Approximate values from a learned model for possibly hypothetical materials

- rubidium protactinium chloride (Rb2PaCl5) (I4mm): ML-r2SCAN+U+rVV10 hole eff. mass (ab plane) 13.2 m_0
- CaLaS2F (P4/nmm): ML-r2SCAN+rVV10 hole eff. mass (ab plane) 1.16 m_0
- CaAgTeCl (R-3m): ML-r2SCAN+rVV10 hole eff. mass (ab plane) 0.77 m_0
- magnesium manganese titanium oxide (MgMnTi2O6) (R-3): ML-r2SCAN+U hole eff. mass (ab plane) 8.5 m_0
- Gd2AsH2I (P-3m1): ML-r2SCAN meta-GGA hole eff. mass (ab plane) 0.286 m_0
- rubidium copper aluminum fluoride (RbCuAlF6) (P-31c): ML-r2SCAN meta-GGA hole eff. mass (ab plane) 27.1 m_0
- LiCa7Si3O12F3 (P31c): ML-r2SCAN meta-GGA hole eff. mass (ab plane) 9.9 m_0
- ordered Cs1.5Rb1.5AuBrCl (P-3m1): ML-r2SCAN+rVV10 hole eff. mass (ab plane) 2.22 m_0
- RbBrF2 (P63/mmc): ML-r2SCAN meta-GGA hole eff. mass (ab plane) 4.6 m_0
- barium cesium americium oxide (Ba2CsAmO6) (I4/mmm): ML-r2SCAN meta-GGA hole eff. mass (ab plane) 4.0 m_0
- RaB2AmO5 (P4/nmm): ML-r2SCAN+U hole eff. mass (ab plane) 15.3 m_0
- Hf2Ni2SbGa (I-42d): ML-r2SCAN meta-GGA hole eff. mass (ab plane) 0.87 m_0
- cesium mercury arsenide (Cs4HgAs2) (R-3m): ML-r2SCAN+rVV10 hole eff. mass (ab plane) 1.31 m_0
- potassium strontium rhodium bromide (KSrRhBr6) (P4/m): ML-r2SCAN+rVV10 hole eff. mass (ab plane) 7.6 m_0
- Sr3Bi2TeO9 (P-3c1): ML-r2SCAN meta-GGA hole eff. mass (ab plane) 1.26 m_0
- sodium samarium oxide (NaSmO2) (R-3c): ML-r2SCAN meta-GGA hole eff. mass (ab plane) 2.68 m_0
- LiBiS2 (R-3m): ML-r2SCAN+rVV10 hole eff. mass (ab plane) 0.88 m_0
- CrAs6Sb3O24 (R3): ML-r2SCAN+U hole eff. mass (ab plane) 30.8 m_0
- SnBiSe2F (P4/nmm): ML-r2SCAN+rVV10 hole eff. mass (ab plane) 0.123 m_0
- Mg3(AsO4)2 (R-3m): ML-r2SCAN meta-GGA hole eff. mass (ab plane) 4.0 m_0
- ordered Ag2Hf0.5Ti0.5Se3 (P3): ML-r2SCAN+rVV10 hole eff. mass (ab plane) 0.73 m_0
- BaIn2Te4 (I422): ML-r2SCAN+rVV10 hole eff. mass (ab plane) 0.70 m_0
- rubidium actinium uranium oxide (Rb3AcU2O9) (P-3m1): ML-r2SCAN meta-GGA hole eff. mass (ab plane) 1.88 m_0
- Zr5Te4O6 (P4/nmm): ML-r2SCAN meta-GGA hole eff. mass (ab plane) 0.35 m_0
- Sr2YO3Br (P4/nmm): ML-r2SCAN+rVV10 hole eff. mass (ab plane) 1.52 m_0
- beryllium tin antimonide (BeSnSb2) (I-42d): ML-r2SCAN+rVV10 hole eff. mass (ab plane) 0.232 m_0
- CrGeF6 (I4/mmm): ML-r2SCAN+U hole eff. mass (ab plane) 6.9 m_0
- SnB2O3F2 (P31m): ML-r2SCAN meta-GGA hole eff. mass (ab plane) 2.14 m_0
- yttrium palladium chromium oxide (YPdCrO6) (P-31c): ML-r2SCAN meta-GGA hole eff. mass (ab plane) 4.8 m_0
- ordered Cs0.5Li0.5CrPbCl6 (P-3): ML-r2SCAN+U+rVV10 hole eff. mass (ab plane) 6.2 m_0
- GaB26As27 (I-4m2): ML-r2SCAN meta-GGA hole eff. mass (ab plane) 0.36 m_0
- LiF2 (I4/mcm): ML-r2SCAN meta-GGA hole eff. mass (ab plane) 7.4 m_0